Surrogate-model predictions

Q: What does ML-predicted r2SCAN+rVV10 give for a B2 TiRe(110)/orthorhombic Cu2GeTe3(121) stack?
A: The work of separation is 2.67 J/m².

Task: estimate the ML-predicted r2SCAN+rVV10 result for a cubic YIr2(110)/orthorhombic YAlO3(100) stack (remark: this method failed a lab check: work of separation).
Answer: work of separation 2.09 J/m²